Estimated by a model fitted to DFT

Formula	Method	W<sub>sep</sub> [J/m^2]
Fd-3m Si(110) on P-4m2 HgCdTe2(100) [zincblende (110)]	ML-r2SCAN+rVV10	1.45